Output of a DFT surrogate for known or invented materials (not simulated directly).

Compound & Symmetry & Theory & Result \\
\hline
LiYBe2H8 & P-3m1 & ML-r2SCAN & effective hole mass 0.91 m_e \\
SnTiO3 & R-3 & ML-r²SCAN+rVV10 & effective hole mass 0.45 m_e \\
K2AgAt2Cl & Cmc21 & ML-r²SCAN+rVV10 & effective hole mass 1.87 m_e \\
Hf2MoOsO8 & Cmce & ML-r²SCAN+U & effective hole mass 2.14 m_e \\
Rb8Cu3ReF25 & C2/c & ML-r2SCAN & effective hole mass 37 m_e \\
SnY3Li3Cl8 & R-3m & ML-r2SCAN & effective hole mass 1.15 m_e \\
Sn2Zr6Tm10O31 & P4_2/mmc & ML-r2SCAN & effective hole mass 2.41 m_e \\
FeBr2Cl & Imm2 & ML-r²SCAN+U+rVV10 & effective hole mass 2.16 m_e \\
TbNiMoO7H3 & P2_12_12_1 & ML-r²SCAN+U & effective hole mass 7.9 m_e \\
NiZn2Rb3F9 & P-3m1 & ML-r²SCAN+U & effective hole mass 3.21 m_e \\
Li3Sc2VO6 & P-1 & ML-r²SCAN+U & effective hole mass 14.0 m_e \\
USc2Tl3P6 & C2/m & ML-r2SCAN & effective hole mass 0.78 m_e \\
MoTi4Br2Cl3F10 & P-1 & ML-r²SCAN+U+rVV10 & effective hole mass 10.1 m_e \\
orthorhombic HCl & - & ML-r²SCAN+rVV10 & effective hole mass 2.30 m_e \\
Cs2SiTa6Cl18 & R-3 & ML-r2SCAN & effective hole mass 7.6 m_e \\
BiMgTlBr6 & C2 & ML-r²SCAN+U+rVV10 & effective hole mass 1.32 m_e \\
C20H40CuN6O6 & P-1 & ML-r²SCAN+rVV10 & effective hole mass 25.3 m_e \\
HgCd2Se2S & Cmc21 & ML-HSE06 with spin-orbit coupling where it matters, averaged at 300 K, over all directions & HSE06 mean hole effective mass m_h* 0.89 m_e \\
La3Se4O12F & C2 & ML-r2SCAN & effective hole mass 6.3 m_e \\
ZnAl3Mn2Fr3F18 & C2/m & ML-r²SCAN+U & effective hole mass 39 m_e \\
Ag31Pb2Ga16O4(PO4)15 & P1 & ML-r²SCAN, without spin-orbit coupling, averaged at 300 K, over all directions & average effective mass of holes 8.8 m_e \\
Li2Mg2BeNCl5 & P31m & ML-r2SCAN & effective hole mass 4.6 m_e \\
RuCoBr6 & C2/m & ML-r²SCAN+rVV10 & effective hole mass 2.68 m_e \\
Li8BaCl10 & C2/m & ML-r2SCAN & effective hole mass 2.25 m_e \\
AgMgO5As & P-1 & ML-r²SCAN+U & effective hole mass 4.3 m_e \\
Cs3AgHg2Cl8 & P-3m1 & ML-r²SCAN+rVV10 & effective hole mass 2.79 m_e \\
Ni2La3Cr3Sn2O15 & Cmmm & ML-r²SCAN+U & effective hole mass 4.6 m_e \\
ScSeCl & Pnma & ML-r²SCAN+rVV10 & effective hole mass 0.67 m_e \\
PdMoLa2O6 & C2/m & ML-r²SCAN+U & effective hole mass 2.83 m_e \\
BiBaCs & Pnma & ML-r²SCAN+rVV10 & effective hole mass 1.48 m_e \\
Ba2LaAg5Se6 & C2/m & ML-r²SCAN+rVV10 & effective hole mass 0.82 m_e \\
ScAl3Se6 & P-31c & ML-r2SCAN & effective hole mass 1.61 m_e \\